Hg2SnF8 (R-3m)
functional: ML-hybrid DFT (HSE06)
α_e: 13.1 Å³ per formula unit

Ni2Ga2O5 (#12)
functional: ML-hybrid DFT (HSE06)
α_e: 11.0 Å³ per formula unit

SnC2SO4F8 (#15)
functional: ML-hybrid DFT (HSE06)
α_e: 14.9 Å³ per formula unit

Na3MoO3F3 (#146)
functional: ML-hybrid DFT (HSE06)
α_e: 9.9 Å³ per formula unit

Er4N2Se3 (#12)
functional: ML-hybrid DFT (HSE06)
α_e: 29.5 Å³ per formula unit

VCoPO6 (Pmna)
functional: ML-DFT (r2SCAN)
α_e: 12.2 Å³ per formula unit

AcTmMg2ZrTiO9 (Pm)
functional: ML-hybrid DFT (HSE06)
α_e: 20.8 Å³ per formula unit

GaPO3 (#14)
functional: ML-DFT (r2SCAN)
α_e: 7.3 Å³ per formula unit

Ba6AsP3 (#146)
functional: ML-r²SCAN and r²SCAN+rVV10
α_e: 62.6 Å³ per formula unit

Li4TiTe4 (#121)
functional: ML-r²SCAN and r²SCAN+rVV10
α_e: 37.0 Å³ per formula unit

V3O6(PO4) (#115)
functional: ML-hybrid DFT (HSE06)
α_e: 20.5 Å³ per formula unit

Ti2Ag3RuO7 (#194)
functional: ML-r²SCAN+U and HSE06
α_e: 26.1 Å³ per formula unit

Ba4TeSe3 (#115)
functional: ML-r²SCAN and r²SCAN+rVV10
α_e: 42.7 Å³ per formula unit

Rb2K2OCl2 (#139)
functional: ML-DFT (r2SCAN)
α_e: 15.9 Å³ per formula unit

BiRb2GeS4 (#14)
functional: ML-r²SCAN and r²SCAN+rVV10
α_e: 32.0 Å³ per formula unit

CsTbTe2 (R-3m)
functional: ML-hybrid DFT (HSE06)
α_e: 22.7 Å³ per formula unit

InBi3O6 (#2)
functional: ML-DFT (r2SCAN)
α_e: 23.4 Å³ per formula unit

Co2HfSnO6 (#73)
functional: ML-r²SCAN+U and HSE06
α_e: 13.6 Å³ per formula unit

Ca3Hg5In2O11 (#216)
functional: ML-hybrid DFT (HSE06)
α_e: 40.3 Å³ per formula unit

FrNa2Cu3P2 (R-3m)
functional: ML-DFT (r2SCAN)
α_e: 27.6 Å³ per formula unit

B2H3KN8O2 (P-1)
functional: ML-hybrid DFT (HSE06)
α_e: 13.9 Å³ per formula unit

TcOBr (#59)
functional: ML-hybrid DFT (HSE06)
α_e: 9.0 Å³ per formula unit

BaGaSi2PbS7 (#11)
functional: ML-r²SCAN+rVV10 and PBEsol+U
α_e: 45.8 Å³ per formula unit

Sn2VO5 (#14)
functional: ML-hybrid DFT (HSE06)
α_e: 14.1 Å³ per formula unit